* Hg4As6O11 (space group C2/c): ML-r²SCAN+rVV10 electron effective mass 0.81 m_e
* lanthanum copper oxide LaCuO2 (space group R-3m), (11-20)-oriented surface, from the bulk band edges: ML-DFT-r2SCAN ionization potential 3.90 eV
* Y6Zr10Sc6N19 (space group R-3): ML-DFT-r2SCAN predicted band gap 0.00 eV
* Mg2TiCN4 (space group I-4m2): ML-r²SCAN+rVV10 (remark: without LO-TO splitting) highest zone-center phonon 2174 cm-1